Neural-network predictions (not first-principles results).

- In$_{0.1875}$Ga$_{0.8125}$As$_{0.25}$Sb$_{0.75}$/In$_{0.5625}$Al$_{0.4375}$As$_{0.6875}$Sb$_{0.3125}$ heterojunction on a (110) GaAs substrate: ML-HSE06 with spin–orbit coupling (remark: this method failed a lab check) conduction band offset ΔE$_{c}$ (positive if lower in In$_{0.1875}$Ga$_{0.8125}$As$_{0.25}$Sb$_{0.75}$) 0.00 eV